Properties predicted by machine learning for possibly hypothetical materials (not simulated directly).

With ML-DFT (r2SCAN), we obtain for Be2Bi4GeO28Si5Sr8 in P2, no. 3 an electronic part of the relative permittivity (ε_el) of 3.45. With ML-r²SCAN+rVV10, we obtain for a CuGaSe2 (101) (I-42d)/YScO3 (100) (Pnma) stack (remark: this method failed a lab check) a work of separation per unit area of 0.91 J/m2. Calculations on Al3HfRh4 in Cm, no. 8 with ML-DFT (r2SCAN) yield a B_0 of 196 GPa. With ML-DFT (r2SCAN), we obtain for the (010) surface of SrZr(PO4)2 in P-1 (from the bulk band edges) an ionization energy of 6.19 eV. With an ML model of the study of adsorption in HSE06+D4 (starting from r²SCAN's structures), we obtain for an As3In2Y(110) slab in F-43m, no. 216 an energy of adsorption of CO from the D4-corrected HSE06 hybrid functional of -0.61 eV. With ML-DFT (r2SCAN), we obtain for IO4Pa in P1, no. 1 a conduction-band effective mass of 5.1 m_0. With ML-r²SCAN+rVV10, we obtain for a bilayer of GeS2 (remark: this method failed a lab check) a separation energy per unit area of 0.243 J/m2. Calculations on a Ni5RhZr2(124) slab in Amm2, no. 38 with ML-DFT (r2SCAN) yield a surface energy σ of 2.29 J/m2. Calculations on a PtS2 (0001) (P-3m1)/ZrO2 (001) (P42/nmc) stack with ML-r²SCAN+rVV10 (remark: this method failed a lab check) yield a work of separation per unit area of 0.35 J/m2. Calculations on amorphous Al2O3 on InGaAs2 with ML-r²SCAN with hybrid band edges, after melting in r²SCAN (remark: this method failed a lab check) yield a conduction band offset ΔE_c (positive if lower in InGaAs2) of 3.04 eV. With ML-DFT (r2SCAN), we obtain for the (11-1) surface of Rb2RuCl6 in C2/m an ionization energy of 5.85 eV. Calculations on the junction between KTa0.25Nb0.75O3 and SrZr0.5Hf0.5O3 on a (001) SrZr0.5Ti0.5O3 substrate with an ML model of a dielectric-dependent hybrid with spin–orbit coupling (remark: this method failed a lab check) yield a valence band offset ΔE_v (positive if lower in SrZr0.5Hf0.5O3) of 0.52 eV. With ML-r²SCAN with HSE06 band edges, we obtain for a ZrRu/InAlAs2 (001) Schottky junction (remark: this method failed a lab check) a Schottky barrier height for electrons of 0.46 eV. With ML-DFT (r2SCAN), we obtain for the (100) surface of Li2Ni2Al3 in I4/mmm a surface energy σ of 1.14 J/m2. Calculations on the junction between LaAl0.25Y0.75O3 and NaSbO3 on a (001) BiAl0.75Sc0.25O3 substrate with an ML model of a dielectric-dependent hybrid with spin–orbit coupling (remark: this method failed a lab check) yield a conduction band offset ΔE_c (positive if lower in LaAl0.25Y0.75O3) of -3.85 eV. Calculations on TaCoSi2 in Cmce with ML-r²SCAN, quasi-harmonic to first order yield a r2SCAN-calculated average linear thermal expansivity at T = 300 K of 7.2 ppm/°C.